{"formula": "InGaAs2 covered by amorphous BO1.29N0.14", "xc": "ML-r2SCAN with hybrid band edges", "remark": "a learned potential made the glass; this method failed a lab check", "conduction band discontinuity (B1O1.29N0.14 relative to InGaAs2) [eV]": 4.98}
{"formula": "largely disordered NiSc on amorphous SiO2", "xc": "ML-r2SCAN", "remark": "a learned potential made the glass; this method failed a lab check", "effective workfunction Φ_eff [eV]": 3.29}